Task: estimate the ML model of the study of a defect (r2SCAN, against HSE06's band edges) result for a hydrogen interstitial defect in CdLi2Cl4 (space group No. 74) (remark: further charges may be stable).
Answer: defect formation energy (DFE) with E_F at the center of the band gap, under defect-favoring growth conditions 1.44 eV

Task: estimate the ML-r2SCAN+rVV10 with HSE06 band edges result for Sr vacancy in SrCaS2 (space group P4/nmm) (in the growth that favours it most) (remark: further charges may be stable).
Answer: energy of defect formation with the Fermi level at the gap centre 1.20 eV

Q: What does ML-r2SCAN with HSE06 band edges give for nitrogen incorporated on the silicon sublattice in SiAs2O7 (space group No. 4) (in the growth regime where the defect forms most readily) (remark: further charges may be stable)?
A: The energy of defect formation with the Fermi level at the gap centre is 6.45 eV.

Task: estimate the ML-r2SCAN+rVV10 with HSE06 band edges result for an erbium interstitial in ErKTe2 (space group No. 166) (in the growth regime where the defect forms most readily) (remark: further charges may be stable).
Answer: energy of defect formation with the Fermi level at the gap centre 1.57 eV

Task: estimate the ML-r2SCAN+rVV10 with HSE06 band edges result for Sb on Se's site in Cd2TeSe (space group P-4m2) (in the growth that favours it most) (remark: further charges may be stable).
Answer: energy of defect formation with the Fermi level at the gap centre 0.90 eV

Q: What does ML-r2SCAN with HSE06 band edges give for Al on Si's site in Si (space group Fd-3m) (in the growth that favours it most) (remark: further charges may be stable)?
A: The energy of defect formation with the Fermi level at the gap centre is 0.84 eV.

Task: estimate the ML-r2SCAN+rVV10 with HSE06 band edges result for a tellurium-site vacancy in BeMgTe2 (space group No. 31) (in the growth regime where the defect forms most readily) (remark: further charges may be stable).
Answer: energy of defect formation with the Fermi level at the gap centre 2.66 eV

Q: What does ML-r2SCAN+rVV10 with HSE06 band edges give for nitrogen incorporated on the sodium sublattice in ordered Cs0.5Na0.5Si3As3 (space group No. 11) (in the growth regime where the defect forms most readily) (remark: further charges may be stable)?
A: The energy of defect formation with the Fermi level at the gap centre is 2.68 eV.

Task: estimate the ML-r2SCAN with HSE06 band edges result for zirconium incorporated on the lutetium sublattice in Sn2Lu2O7 (space group No. 227) (in the growth regime where the defect forms most readily) (remark: further charges may be stable).
Answer: energy of defect formation with the Fermi level at the gap centre -0.02 eV

Q: What does ML-r2SCAN+rVV10 with HSE06 band edges give for fluorine incorporated on the sulfur sublattice in MgHfS3 (space group No. 62) (in the growth regime where the defect forms most readily) (remark: further charges may be stable)?
A: The energy of defect formation with the Fermi level at the gap centre is 0.33 eV.

Q: What does an ML model of the study of a defect (r2SCAN+rVV10, against HSE06's band edges) give for a hydrogen interstitial defect in Sb2AsS2 (space group No. 12) (remark: further charges may be stable)?
A: The defect formation energy (DFE) with E_F at the center of the band gap, under defect-favoring growth conditions is 1.27 eV.

Task: estimate the ML-r2SCAN with HSE06 band edges result for chlorine incorporated on the oxygen sublattice in Nb4Ba5O15 (space group No. 164) (in the growth regime where the defect forms most readily) (remark: further charges may be stable).
Answer: energy of defect formation with the Fermi level at the gap centre 0.56 eV

Task: estimate the ML model of the study of a defect (r2SCAN+rVV10, against HSE06's band edges) result for a hydrogen interstitial defect in SbSi2As9Te3Se3 (space group No. 146) (remark: further charges may be stable).
Answer: defect formation energy (DFE) with E_F at the center of the band gap, under defect-favoring growth conditions 1.23 eV

Q: What does ML-r2SCAN with HSE06 band edges give for niobium incorporated on the zirconium sublattice in tetragonal ZrO2 (in the growth regime where the defect forms most readily) (remark: further charges may be stable)?
A: The energy of defect formation with the Fermi level at the gap centre is -0.01 eV.

Task: estimate the ML model of the study of a defect (r2SCAN+rVV10, against HSE06's band edges) result for scandium incorporated on the bismuth sublattice in Bi4As2Se3 (space group No. 164) (remark: further charges may be stable).
Answer: defect formation energy (DFE) with E_F at the center of the band gap, under defect-favoring growth conditions 0.36 eV

Task: estimate the ML-r2SCAN with HSE06 band edges result for fluorine incorporated on the oxygen sublattice in Mo2ScCsO8 (space group No. 164) (in the growth regime where the defect forms most readily) (remark: further charges may be stable).
Answer: energy of defect formation with the Fermi level at the gap centre 0.14 eV

Task: estimate the ML-r2SCAN with HSE06 band edges result for Zn vacancy in Mg6ScZn2GaS11 (space group P1) (in the growth that favours it most) (remark: further charges may be stable).
Answer: energy of defect formation with the Fermi level at the gap centre 1.63 eV

Task: estimate the ML-r2SCAN with HSE06 band edges result for silicon incorporated on the zinc sublattice in SnZn2O4 (space group No. 65) (in the growth regime where the defect forms most readily) (remark: further charges may be stable).
Answer: energy of defect formation with the Fermi level at the gap centre -0.79 eV

Task: estimate the ML-r2SCAN with HSE06 band edges result for a lanthanum-site vacancy in LaSi2Au3O10 (space group No. 14) (in the growth regime where the defect forms most readily) (remark: further charges may be stable).
Answer: energy of defect formation with the Fermi level at the gap centre 4.46 eV

Q: What does ML-r2SCAN with HSE06 band edges give for vanadium incorporated on the dysprosium sublattice in Dy2O3 (space group No. 164) (in the growth regime where the defect forms most readily) (remark: further charges may be stable)?
A: The energy of defect formation with the Fermi level at the gap centre is 1.35 eV.

Task: estimate the ML-r2SCAN with HSE06 band edges result for As vacancy in MgSiAsSb (space group I212121) (in the growth that favours it most) (remark: further charges may be stable).
Answer: energy of defect formation with the Fermi level at the gap centre 2.24 eV

Q: What does ML-r2SCAN+rVV10 with HSE06 band edges give for germanium incorporated on the selenium sublattice in BiYSe3 (space group No. 11) (in the growth regime where the defect forms most readily) (remark: further charges may be stable)?
A: The energy of defect formation with the Fermi level at the gap centre is 2.07 eV.

Task: estimate the ML model of the study of a defect (r2SCAN, against HSE06's band edges) result for a magnesium interstitial defect in ordered Ba0.25Sr0.75TiO3 (space group No. 123) (remark: further charges may be stable).
Answer: defect formation energy (DFE) with E_F at the center of the band gap, under defect-favoring growth conditions 0.17 eV

Task: estimate the ML-r2SCAN with HSE06 band edges result for arsenic incorporated on the germanium sublattice in MgCaGe (space group No. 62) (in the growth regime where the defect forms most readily) (remark: further charges may be stable).
Answer: energy of defect formation with the Fermi level at the gap centre 0.33 eV